Approximate values: calculated results with some random noise added.

For the E$_b$ ((Mg$_\text{Si}$–K$_\text{i}$)[+] from Mg$_\text{Si}$[0] + K$_\text{i}$[+], energy released on pairing) for Mg at the Si position paired with a K interstitial (Mg$_\text{Si}$–K$_\text{i}$) in alpha-quartz silica (P3$_2$21) (remark: the host may rearrange around Mg_Si–K_i(+1); Mg_Si–K_i(+1) may not be converged; the host may rearrange around Mg_Si(0)), the approximate HSE06 value is about 2.1 eV.
The predicted conduction band offset ΔE$_c$ (positive if lower in the bottom layer) for a bilayer with LaOCl on top of MoSSe, using approximate r2SCAN+rVV10 with HSE06 band edges, is about 1.44 eV.
With approximate r²SCAN, the partition energy E$_{part}$ (in AlAs − in GaAs) for H as an interstitial at the interface of AlAs on GaAs(001) (1.56×10¹⁴ per cm²) (remark: a nearly equal site gives another shift) is about -0.1 eV.
For a system consisting of V$_\text{Ir}$-mediated Au$_\text{Ir}$ diffusion in iridium (Ir) (Fm$\bar{3}$m, fcc), the approximate r²SCAN energy at the top of the highest solute-atom jump is 1.75 eV.
In approximate HSE06, the (3+/+) charge transition level below the CBM associated with As at the N position paired with Cd at the Ga position (AsN–CdGa) in wurtzite gallium nitride (P6$_3$mc) (remark: As_N–Cd_Ga(+3) can rearrange into a lower defect; As_N–Cd_Ga can rearrange into a lower defect) is 2.42 eV.
The table lists the approximate HSE06 E$_b$ (neutral pair from neutral constituents, energy released on pairing) for Ta at the Hf position paired with a native O interstitial (Ta$_\text{Hf}$–O$_\text{i}$) in ordered Hf$_{0.5}$Zr$_{0.5}$O$_2$ (Pc, alloy with ordered site occupancy) (remark: the host may rearrange around Ta_Hf–O_i(0)) as about 1.72 eV.
For a system consisting of a Σ9(221) grain boundary in Co with S in hole 1, the approximate r²SCAN segregation energy normalised per defect is about -0.77 eV.
The approximate HSE06 result for the E$_b$ (neutral pair from neutral constituents, energy released on pairing) of Mg on Hf's site next to Y on Hf's site in monoclinic HfO2 (P21/c) is 1.3 eV.
As for Ca at the Al position paired with N at the O position (CaAl–NO) in sapphire (aluminum oxide) (remark: the host may rearrange around Ca_Al–N_O(+2)), the (2+/0) charge transition level above the VBM with approximate HSE06 comes out at about 1.5 eV.
Our approximate r²SCAN estimate of the binding energy of the solute-vacancy pair (positive when bound) for Mn migration by the vacancy mechanism in Ni (Fm-3m, fcc, on Ni's site, paired with a vacancy of Ni) is 0.03 eV.
When P at the Si position paired with a Si-on-Hf antisite defect (PSi–SiHf) in hafnon (hafnium silicate) is treated with approximate r²SCAN, the E$_b$ ((P$_\text{Si}$–Si$_\text{Hf}$)[0] from P$_\text{Si}$[+] + Si$_\text{Hf}$[-], energy released on pairing) is about 0.86 eV.
Turning to substitutional C on Ge or Si sites at the Ge/Si$_{0.25}$Ge$_{0.75}$(001) interface (1.59 x 10^14 cm^-2) (remark: the alloy is an ordered stand-in), the approximate HSE06 partition energy ΔE (in Ge − in Si$_{0.25}$Ge$_{0.75}$) amounts to about 0.1 eV.
For a-Ti$_{0.50}$(Si,Ge)0.50/Si$_{0.5}$Ge$_{0.5}$ (contact sample 4, dopant: B on Ge, plane 5, site 3, NN: 1 Ge, 3 Si), approximate r2SCAN (VASP, unrelaxed, k points: 4) gives the E$_{seg}$ relative to the bulk as -0.06 eV.
